In$_{x}$Ga$_{1-x}$P (x = 0.25)/In$_{x}$Al$_{1-x}$P (x = 0.3125), coherently strained to (001)-oriented GaAs by ML-HSE06 + spin-orbit coupling (remark: this method failed a lab check) → band offset VBM(first layer) − VBM(second layer) 0.40 eV